Neural-network predictions for materials that may not exist (not calculations).

Compound & Space group & Method & Intraband plasma frequency [eV] \\
\hline
Mn2NiAs2 & P-62m & ML-DFT (r2SCAN) & 2.88 \\
orthorhombic YCuAl$_2$ & Cmmm, #65 & ML-DFT (r2SCAN) & 5.11 \\
tetragonal CaMg$_6$In$_2$ & P4/mmm, #123 & ML-DFT (r2SCAN) & 5.66 \\
monoclinic Ni$_3$Se$_2$Te & Cc, #9 & ML-DFT (r2SCAN) & 3.01 \\
triclinic MoPtGe$_4$ & P1, #1 & ML-DFT (r2SCAN) & 2.06 \\
monoclinic YSi$_5$ & Pm, #6 & ML-DFT (r2SCAN) & 3.33 \\
tetragonal Sc$_2$Mn$_4$Ir$_2$B & I4/mmm, #139 & ML-DFT (r2SCAN) & 2.42 \\
orthorhombic ScTi$_9$Co$_5$Cu$_2$ & Immm, #71 & ML-DFT (r2SCAN) & 2.42 \\
ScAg3Zn3 & P63/m & ML-DFT (r2SCAN) & 4.23 \\
tetragonal CuAu$_4$Zn$_4$ & I4/mmm, #139 & ML-DFT (r2SCAN) & 8.23 \\
cubic Zr$_6$ZnTl & Pm$\bar{3}$, #200 & ML-DFT (r2SCAN) & 3.26 \\
rhombohedral SrMgCuGa & R3m, #160 & ML-DFT (r2SCAN) & 4.65 \\
tetragonal V$_2$Nb$_3$In & P4/mmm, #123 & ML-DFT (r2SCAN) & 3.51 \\
monoclinic AgNb$_4$P$_2$S$_{20}$ & C2/c, #15 & ML-r2SCAN+rVV10 & 0.78 \\
tetragonal Be$_4$Ga$_4$Bi$_{17}$As$_6$P$_2$ & I4$_1$22, #98 & ML-r2SCAN+rVV10 & 2.50 \\
monoclinic Hf$_3$Co$_4$As$_4$ & Pm, #6 & ML-DFT (r2SCAN) & 1.08 \\